Task: estimate the ML-r2SCAN+rVV10 with HSE06 band edges result for a Re(10-10) contact to monolayer PtSe2 (remark: this method failed a lab check).
Answer: Schottky barrier height for electrons 1.52 eV

Q: What does ML-r2SCAN+rVV10 with HSE06 band edges give for a Cu3Au(111) contact to monolayer WSSe (S side down) (remark: this method failed a lab check)?
A: The Schottky barrier height for electrons is 0.47 eV.

Task: estimate the ML-r2SCAN+rVV10 with HSE06 band edges result for a Sb(01-12) contact to monolayer GeS (remark: this method failed a lab check).
Answer: Schottky barrier height for electrons 1.14 eV

Q: What does ML-r2SCAN+rVV10 with HSE06 band edges give for a Sn(101) contact to monolayer HfSe2 (remark: this method failed a lab check)?
A: The Schottky barrier height for electrons is 0.23 eV.

Q: What does ML-r2SCAN+rVV10 with HSE06 band edges give for a VN(100) contact to monolayer BiOI (remark: this method failed a lab check)?
A: The Schottky barrier height for electrons is -0.51 eV.

Q: What does ML-r2SCAN+rVV10 with HSE06 band edges give for a Cr(110) contact to monolayer BiOCl (remark: this method failed a lab check)?
A: The Schottky barrier height for electrons is -0.29 eV.

Q: What does ML-r2SCAN+rVV10 with HSE06 band edges give for monolayer BiOI on W(100) (remark: this method failed a lab check)?
A: The Schottky barrier height for electrons is -0.70 eV.

Q: What does ML-r2SCAN+rVV10 with HSE06 band edges give for a Bi(0001) contact to monolayer BiOBr (remark: this method failed a lab check)?
A: The Schottky barrier height for electrons is -0.30 eV.

Task: estimate the ML-r2SCAN+rVV10 with HSE06 band edges result for a Rh(110) contact to monolayer WSi2N4 (remark: this method failed a lab check).
Answer: Schottky barrier height for electrons 0.72 eV

Q: What does ML-r2SCAN+rVV10 with HSE06 band edges give for a PtTe contact to monolayer BiOBr (remark: this method failed a lab check)?
A: The Schottky barrier height for electrons is -0.04 eV.

Task: estimate the ML-r2SCAN+rVV10 with HSE06 band edges result for monolayer BiOI on CoSi2(111) (remark: this method failed a lab check).
Answer: Schottky barrier height for electrons 0.06 eV

Q: What does ML-r2SCAN+rVV10 with HSE06 band edges give for an In(101) contact to monolayer WSSe (S side down) (remark: this method failed a lab check)?
A: The Schottky barrier height for electrons is 0.25 eV.

Q: What does ML-r2SCAN+rVV10 with HSE06 band edges give for a Pd(111) contact to monolayer MoS2 (remark: this method failed a lab check)?
A: The Schottky barrier height for electrons is 0.93 eV.

Q: What does ML-r2SCAN+rVV10 with HSE06 band edges give for a Sn(100) contact to monolayer α-In2Se3 (tetrahedral In down) (remark: this method failed a lab check)?
A: The Schottky barrier height for electrons is 0.28 eV.

Q: What does ML-r2SCAN+rVV10 with HSE06 band edges give for a TiS2 contact to monolayer MoSSe (S side down) (remark: this method failed a lab check)?
A: The Schottky barrier height for electrons is 1.40 eV.

Q: What does ML-r2SCAN+rVV10 with HSE06 band edges give for a Zr(0001) contact to monolayer ZrSe2 (remark: this method failed a lab check)?
A: The Schottky barrier height for electrons is 0.32 eV.

Q: What does ML-r2SCAN+rVV10 with HSE06 band edges give for a Cd(0001) contact to monolayer MoS2 (remark: this method failed a lab check)?
A: The Schottky barrier height for electrons is 0.23 eV.

Q: What does ML-r2SCAN+rVV10 with HSE06 band edges give for a TaS2 contact to monolayer ZrSe3 (remark: this method failed a lab check)?
A: The Schottky barrier height for electrons is 1.10 eV.

Task: estimate the ML-r2SCAN+rVV10 with HSE06 band edges result for a Pd(111) contact to monolayer SnS (remark: this method failed a lab check).
Answer: Schottky barrier height for electrons 0.94 eV

Q: What does ML-r2SCAN+rVV10 with HSE06 band edges give for a Ni(100) contact to monolayer MoS2 (remark: this method failed a lab check)?
A: The Schottky barrier height for electrons is 0.82 eV.

Q: What does ML-r2SCAN+rVV10 with HSE06 band edges give for a Nb(110) contact to monolayer α-In2Se3 (octahedral In down) (remark: this method failed a lab check)?
A: The Schottky barrier height for electrons is 0.37 eV.

Task: estimate the ML-r2SCAN+rVV10 with HSE06 band edges result for a Ti2CCl2 contact to monolayer ZrS3 (remark: this method failed a lab check).
Answer: Schottky barrier height for electrons 0.23 eV

Q: What does ML-r2SCAN+rVV10 with HSE06 band edges give for monolayer GaSe on TaS2 (remark: this method failed a lab check)?
A: The Schottky barrier height for electrons is 2.45 eV.

Task: estimate the ML-r2SCAN+rVV10 with HSE06 band edges result for monolayer GaTe on Ag(100) (remark: this method failed a lab check).
Answer: Schottky barrier height for electrons 0.45 eV